# Values estimated by a neural network for real and hypothetical materials

Within ML-DFT (r2SCAN), Er9Hf3Bi4Sb12Pd32 in P63/mmc is found to have an E_form of -0.80 eV per atom.
HYW2O8 in P2/c (at 300 kelvin) was studied in ML-DFT (r2SCAN), where its lattice thermal conductivity without isotope scattering equals 2.19 W m⁻¹ K⁻¹.
Within ML-r²SCAN+rVV10 with HSE06 band edges, an I41md NbAs(001)/Pm-3m SrZrO3(110) Schottky contact (remark: this method failed a lab check) is found to have a ΦBn of 0.73 eV.
Within ML-r²SCAN+rVV10 with HSE06 band edges, a P63/mmc Hf(10-11)/F-43m CdSe(110) Schottky contact (remark: this method failed a lab check) is found to have a ΦBn of -0.40 eV.
Within ML-r²SCAN+U, Fe3CoNiPdF15 in P-1 is found to have a shear modulus G of 32.5 GPa.
Within ML-r²SCAN+U, Ba16Mn12Ge8O39 in Fddd is found to have an E_form of -2.46 eV per atom.
Within ML-r²SCANh, SrCd(O2)2 in C2 is found to have a static dielectric constant κ of 8.6.
CsTaTeO6 in P312 (at 300 kelvin) was studied in ML-DFT (r2SCAN), where its lattice thermal conductivity without isotope scattering equals 2.95 W m⁻¹ K⁻¹.
Within ML-r²SCAN+rVV10 with HSE06 band edges, Fm-3m KF(100) on P21/c TaON(111) is found to have a VBM of KF relative to TaON of -2.11 eV.
MgRa(TiN2)2 in I-42d was studied in ML-hybrid DFT (HSE06), where its predicted band-gap energy equals 2.85 eV.
Within ML-DFT (r2SCAN), Cu2MgSiSe2O2 in Pmn21 (temperature: 300) is found to have an isotopically pure average lattice thermal conductivity at 300 K (r2SCAN, BTE) of 2.43 W m⁻¹ K⁻¹.
Within ML-DFT (r2SCAN), Pt2Bi3 in P21/c is found to have a free-carrier plasma frequency of 3.70 eV.
The (114) surface of CaFeIrP2 in I-4m2 was studied in an ML model of the study of adsorption in HSE06 (starting from r²SCAN's structures), where its hydrogen adsorption energy calculated with the HSE06 hybrid functional equals -0.47 eV.
Within ML-r²SCAN+rVV10, Zn2In2Al7P9 in Imm2 is found to have a shear modulus G of 42.4 GPa.
MnTe7Se8Br32 in P1 was studied in ML-DFT (r2SCAN), where its predicted band-gap energy equals 0.84 eV.
Y2AgC in P21/m was studied in ML-DFT (r2SCAN), where its predicted band-gap energy equals 0.00 eV.
Within ML-DFT (r2SCAN), Ta11WSi24 in Cmcm is found to have a shear modulus G of 159 GPa.
Within ML-DFT (r2SCAN), Sr6CrAg5 in P-4m2 is found to have an E_form of -0.12 eV per atom.
CsCr(SO4)2 in P-3 (at 300 kelvin) was studied in ML-r²SCAN+U, where its lattice thermal conductivity without isotope scattering equals 2.22 W m⁻¹ K⁻¹.
Within ML-DFT (r2SCAN), BeTe(001) covered by HfPt3 is found to have an interface energy of 1.29 J m⁻².
Within ML-DFT (r2SCAN), CrPS in P21/c (remark: without LO-TO splitting) is found to have an ω_max(Γ) of 446 cm-1.
Within ML-hybrid DFT (HSE06), As on the Al site in ordered In0.75Al0.25As in P-43m (remark: further charges may be stable) is found to have an ε(+1/0) − Ev of 0.78 eV.
Tb2SbSe in R-3m was studied in ML-DFT (r2SCAN), where its incompressibility equals 73 GPa.
Within ML-DFT (r2SCAN), Ca3Ti2O7 in Imm2 is found to have a mh of 2.39 mₑ.